Rough figures, taken from calculations and perturbed at random

Compound & Space group & System & Functional & Remark & Result \\
\hline
sapphire (Al2O3) & - & complex of substitutional C on the O sublattice and Ti substituting for Al & approximate HSE06 & - & transition level above valence band (0/-1) 4.14 eV \\
beta-Ga2O3 & C2/m & Al_Ga-Ca_Ga pair & approximate HSE06 & - & (+1/0) level measured from the valence band maximum 0.54 eV \\
monoclinic HfO2 & P21/c & S on O's site next to W on Hf's site & approximate HSE06 & some electrons of S_O–W_Hf(-3) may be the host's own; some electrons of S_O–W_Hf(-4) may be the host's own; a level of S_O–W_Hf may be missing & E(-3/-4) − E_VBM 5.72 eV \\
cuprite (Cu2O) & - & substitutional Zn on the Cu site next to a single Zn atom replacing Cu & approximate HSE06 & - & position of the +2/+1 level above the VBM 1.29 eV \\
wurtzite GaN & - & complex of beryllium substituting for gallium and a magnesium atom occupying a gallium site & approximate HSE06 & the host may rearrange around Be_Ga–Mg_Ga(+1) & location of ε(+1/-1) above the valence band edge 0.27 eV \\
bulk hexagonal BN & - & single Mg atom replacing B and Si occupying one B site side by side & approximate HSE06 & - & position of the +1/0 level above the VBM 1.4 eV \\
4H-SiC & - & silicon at a carbon site beside gallium on the silicon site & approximate HSE06 & Ga_Si–Si_C can rearrange into a lower defect & ε(0/-1) above the valence band maximum 1.45 eV \\
bulk 2H-MoS2 & - & Ti_Mo-H_i complex & approximate HSE06 & - & energy of the 0/-1 transition above the valence band top 0.53 eV \\
zinc-blende GaSb & - & nearest-neighbor pair of a vacancy on the gallium site and tellurium replacing an antimony atom & approximate HSE06 & - & transition level for -1/-2 relative to the VBM 0.23 eV \\
HfZrO4 & Pc & complex of the La-on-Zr substitution and La substituting for Zr at nearest-neighbour separation, an ordered alloy & approximate HSE06 & La_Zr–La_Zr(+1) has rearranged away from the named sites; the host may rearrange around La_Zr–La_Zr(+1); a lower state of La_Zr–La_Zr(+1) may be missing; La_Zr–La_Zr(0) has rearranged away from the named sites; the host may rearrange around La_Zr–La_Zr(0) & ε(+1/0) referenced to the valence band edge 0.49 eV \\
monoclinic ZrO2 & - & La on Zr's site next to Y on Zr's site & approximate HSE06 & the host may rearrange around La_Zr–Y_Zr(+1) & +1/0 charge-state transition energy above the VBM 0.4 eV \\
w-AlN & - & substitutional zinc on the aluminum sublattice beside sulfur substituting for nitrogen & approximate HSE06 & at or just beyond a band edge in HSE06 & energy of the 0/-1 transition above the valence band top 6.15 eV \\
β-Si3N4 & - & Ge on the Si site paired with Ti on the Si site & approximate HSE06 & - & 0/-1 level relative to the VBM 3.65 eV \\
α-quartz SiO2 & - & C-on-Si substitution and a single Si vacancy side by side & approximate HSE06 & C_Si–v_Si(-3) may not be converged; C_Si–v_Si(-4) may not be converged; C_Si–v_Si can rearrange into a lower defect & ε(-3/-4) above the valence band maximum 5.24 eV \\
diamond cubic Si & - & single Sn atom replacing Si and a single Si vacancy on neighbouring sites & approximate HSE06 & - & location of ε(0/-1) above the valence band edge 0.4 eV \\
InGaZnO4 & P2/m & Zn on the Ga sublattice directly beside Zn substituting for Ga, an ordered alloy & approximate HSE06 & - & transition level above valence band (-1/-2) 1.88 eV \\